Rough figures, taken from calculations and perturbed at random

| crystal | space group | case | functional | result |
|---|---|---|---|---|
| wurtzite GaN | - | S_N–Li_Ga complex | approximate HSE06 hybrid DFT | E_bind (energy released on pairing) for neutral defects 4.41 eV |
| monoclinic HfO2 | P21/c | Sc on Hf's site next to Si on Hf's site | approximate HSE06 hybrid DFT | E_bind (energy released on pairing) for Sc_Hf (q = -1) + Si_Hf (q = -1) -> (Sc_Hf–Si_Hf) (q = -2) 0.04 eV |